Approximate values from a learned model for materials that may not exist (not simulated directly):

Mo impurity in Ni at T = 800 K; ML-r2SCAN; grain boundary segregation free energy -0.28 eV
La impurity in Pt at T = 600 K; ML-r2SCAN; grain boundary segregation free energy -1.40 eV
S impurity in Ni at T = 650 K; ML-r2SCAN; grain boundary segregation free energy -1.23 eV
Cd impurity in Mo at T = 900 K; ML-r2SCAN; grain boundary segregation free energy -0.97 eV
P impurity in Pt at T = 900 K; ML-r2SCAN; grain boundary segregation free energy -1.38 eV
Pd impurity in Au at T = 400 K; ML-r2SCAN; grain boundary segregation free energy -0.05 eV
Hf impurity in Rh at T = 600 K; ML-r2SCAN; grain boundary segregation free energy -0.35 eV
Br impurity in Ni at T = 750 K; ML-r2SCAN; grain boundary segregation free energy -1.24 eV
Be in Cu at 700 K; ML-r2SCAN; grain boundary segregation free energy -0.40 eV
Zn impurity in Mo at T = 900 K; ML-r2SCAN; grain boundary segregation free energy -0.54 eV
Si impurity in Pd at T = 550 K; ML-r2SCAN; grain boundary segregation free energy -0.94 eV
Sb in Ni at 700 K; ML-r2SCAN; grain boundary segregation free energy -0.73 eV
Zr impurity in Ag at T = 600 K; ML-r2SCAN; grain boundary segregation free energy -0.14 eV
Sb in Ag at 550 K; ML-r2SCAN; grain boundary segregation free energy -0.17 eV
C impurity in Pt at T = 400 K; ML-r2SCAN; grain boundary segregation free energy -0.40 eV
I impurity in Al at T = 400 K; ML-r2SCAN; grain boundary segregation free energy -1.81 eV
O impurity in Al at T = 650 K; ML-r2SCAN; grain boundary segregation free energy -0.31 eV
Pt impurity in Ti at T = 550 K; ML-r2SCAN; grain boundary segregation free energy -0.43 eV
Br impurity in Mo at T = 650 K; ML-r2SCAN; grain boundary segregation free energy -1.74 eV
Tc impurity in Cu at T = 400 K; ML-r2SCAN; grain boundary segregation free energy -0.31 eV
K impurity in HCP Co at T = 650 K; ML-r2SCAN; grain boundary segregation free energy -1.74 eV
Sn impurity in Ti at T = 800 K; ML-r2SCAN; grain boundary segregation free energy -0.23 eV
In impurity in Ti at T = 900 K; ML-r2SCAN; grain boundary segregation free energy -0.23 eV
K in Ta at 750 K; ML-r2SCAN; grain boundary segregation free energy -1.73 eV